Rough figures, taken from calculations and perturbed at random

formula, symmetry, system, functional, remark, result
GeO2, P3121, "S migration by the vacancy mechanism, α-quartz, on O's site, paired with a vacancy of O, charge 0", approximate r2SCAN, "The program warned of excitonic_instability at the lowest form or on the highest hop, so an electronic state may not be the lowest; At the highest saddle the closed shell isn't the lowest electronic state", migration barrier E_m in the [0 0 1] direction 2.87 eV
SnO2, P42/mnm, "Cl migration by the interstitial mechanism, rutile, charge -1", approximate r2SCAN, -, migration barrier E_m in the [0 0 1] direction 0.11 eV
HfSiO4, I41/amd, "Sb migration by the interstitial mechanism, zircon-type, charge +3", approximate r2SCAN, -, migration barrier E_m in the [0 0 1] direction 1.89 eV
ZrO₂, "P2₁/c, no. 14", "Sb diffusing interstitially, monoclinic, +5 charge state", approximate r2SCAN, "r2SCAN's barrier changed by -0.31 eV from the smaller supercell to the larger, so it may not be converged in the cell's size", migration barrier E_m in the [1 0 1] direction 2.83 eV
TiSi2, Fddd, "F migration by the interstitial mechanism, C54", approximate r2SCAN, -, migration barrier E_m in the [3 0 1̄] direction 0.21 eV
SiC, "P6₃mc, no. 186", "Zr diffusing interstitially, 4H, +4 charge state", approximate r2SCAN, -, (0 0 1) in-plane migration barrier 1.25 eV
TiO₂, "P4₂/mnm, no. 136", "Al–vacancy pair moving on the Ti sublattice, rutile, -5 charge state", approximate HSE06, "The guest and the vacancy have formal charges of one sign, so they may repel, and be kept together only by the definition", migration barrier in all three dimensions 1.39 eV
GaAs, "F4̄3m, no. 216", "Hf diffusing interstitially, zinc-blende, +1 charge state, unpaired electrons: 3", approximate HSE06, "The search reached its limit of time before it had tried every likely hop, so a lower path is likelier than usual; If the spin changes on the way, to 1 unpaired electrons, the barrier in r2SCAN could be as low as 0.88 eV", migration barrier in all three dimensions 1.74 eV
CoSi₂, "Fm3̄m, no. 225", "Ta–vacancy pair moving on the Co sublattice, fluorite-type", approximate r2SCAN, -, migration barrier in all three dimensions 2.96 eV
ZnTe, "F4̄3m, no. 216", "Sc–vacancy pair moving on the Zn sublattice, zinc-blende, -1 charge state", approximate HSE06, -, migration barrier in all three dimensions 1.19 eV
MgO, Fm-3m, "S migration by the interstitial mechanism, rock-salt, charge +2", approximate HSE06, -, (1 1 1) in-plane migration barrier 0.88 eV
InGaZnO4, P2/m, "Mn migration by the interstitial mechanism, ordered crystalline, charge +2, unpaired electrons: 5", approximate HSE06, "In r2SCAN a form with the displaced host atom further from the guest, or the host further rearranged, lies up to 0.4 eV below the lowest compact form", migration barrier E_m in the [0 1 0] direction 0.32 eV
NiSi₂, "Fm3̄m, no. 225", "Ag–vacancy pair moving on the Ni sublattice, fluorite-type", approximate r2SCAN, "In r2SCAN the search met a form with two or more host atoms on other elements' sites, 3.2 eV under the path's top", migration barrier in all three dimensions 4.26 eV
HfZrO₄, "Pc, no. 7", "Pd diffusing interstitially, ordered ferroelectric, +2 charge state", approximate r2SCAN, -, migration barrier E_m in the [1 0 0] direction 2.28 eV
Mo, "Im3̄m, no. 229", "Mn–vacancy pair moving on the Mo sublattice, bcc", approximate r2SCAN, -, migration barrier in all three dimensions 1.72 eV
GaSb, "F4̄3m, no. 216", "Fe–vacancy pair moving on the Ga sublattice, zinc-blende, -3 charge state, unpaired electrons: 5", approximate r2SCAN, -, migration barrier in all three dimensions 0.78 eV
ZnS, "F4̄3m, no. 216", "Al diffusing interstitially, zinc-blende, +1 charge state", approximate r2SCAN, -, migration barrier in all three dimensions 0.9 eV
Pt, "Fm3̄m, no. 225", "Zn–vacancy pair moving on the Pt sublattice, fcc", approximate r2SCAN, -, migration barrier in all three dimensions 1.14 eV
ZnO, P63mc, "Hf migration by the interstitial mechanism, wurtzite, charge +4", approximate r2SCAN, -, (0 0 1) in-plane migration barrier 2.01 eV
HfO₂, "P2₁/c, no. 14", "Ta diffusing interstitially, monoclinic, +2 charge state, unpaired electrons: 1", approximate r2SCAN, -, migration barrier E_m in the [1 0 1] direction 2.76 eV
SiGe, "F4̄3m, no. 216", "Sb diffusing interstitially, ordered zinc-blende, -1 charge state", approximate HSE06, -, (1 1̄ 1̄) in-plane migration barrier 1.09 eV
Si₃N₄, "P6₃/m, no. 176", "As diffusing interstitially, β-phase, -1 charge state", approximate r2SCAN, -, migration barrier E_m in the [0 0 1] direction 0.04 eV
Y₃Al₅O₁₂, "Ia3̄d, no. 230", "N–vacancy pair moving on the O sublattice, garnet, +1 charge state", approximate HSE06, -, migration barrier in all three dimensions 0.98 eV
Sc₂O₃, "Ia3̄, no. 206", "K diffusing interstitially, bixbyite, +1 charge state", approximate r2SCAN, -, migration barrier in all three dimensions 2.46 eV